Machine-learning estimates, not calculations

Fd-3m YIr2(110) on R-3m PtCoO2(0001)
functional: ML-estimated r2SCAN+rVV10
ideal work of separation: 5.25 J m⁻²

C2/m As2Te3(001) on Pmc21 AlGaN2(100) [wurtzite (11-20)]
functional: ML-estimated r2SCAN+rVV10
ideal work of separation: 0.71 J m⁻²

I4/mmm HfH2(101) on R-3m MgCN2(01-12)
functional: ML-estimated r2SCAN+rVV10
remark: this method failed a lab check: work of separation
ideal work of separation: 0.76 J m⁻²

Na(110) on HfC(110) (rock salt structure)
functional: ML-estimated r2SCAN+rVV10
remark: this method has passed no lab check, and failed one on pairs that react
ideal work of separation: 1.63 J m⁻²

interface between K(110) and Li3PO4(110)
functional: ML-estimated r2SCAN+rVV10
remark: this method failed a lab check: a work of adhesion's change between two substrates
ideal work of separation: 0.39 J m⁻²

P2_12_12_1 BaGeO3(001) on P-3m1 SrMg2As2(10-11)
functional: ML-estimated r2SCAN+rVV10
ideal work of separation: 0.68 J m⁻²

F-43m BeS(110) on R-3m KTbS2(10-14)
functional: ML-estimated r2SCAN+rVV10
ideal work of separation: 0.35 J m⁻²

Im-3m Ta(110) on Pnma CaTiO3(001)
functional: ML-estimated r2SCAN+rVV10
remark: this method failed a lab check: work of separation
ideal work of separation: 2.42 J m⁻²

I4/mcm CuAl2(101) on Fm-3m Co(100)
functional: ML-estimated r2SCAN+rVV10
ideal work of separation: 3.66 J m⁻²

Im-3m Li(110) on Fm-3m Pt(111)
functional: ML-estimated r2SCAN+rVV10
ideal work of separation: 3.49 J m⁻²

P6_3/mmc Sr(10-10) on P4/mmm MnIr(110)
functional: ML-estimated r2SCAN+rVV10
ideal work of separation: 2.4 J m⁻²

Fm-3m Cu(100) on P-6m2 MoP(10-11)
functional: ML-estimated r2SCAN+rVV10
ideal work of separation: 3.3 J m⁻²

F-43m InP(110) on Pnnm InS(010)
functional: ML-estimated r2SCAN+rVV10
ideal work of separation: 1 J m⁻²

Fm-3m CoSi2(110) on Fm-3m MgO(100)
functional: ML-estimated r2SCAN+rVV10
remark: this method failed a lab check: work of separation
ideal work of separation: 0.63 J m⁻²

P4_32_12 Y2Ge2O7(001) on Pmc2_1 ScAlN2(010) [wurtzite (10-10)]
functional: ML-estimated r2SCAN+rVV10
ideal work of separation: 1.99 J m⁻²

Pm-3m SrMg(110) on Fm-3m SrS(100)
functional: ML-estimated r2SCAN+rVV10
remark: this method failed a lab check: work of separation
ideal work of separation: 0.47 J m⁻²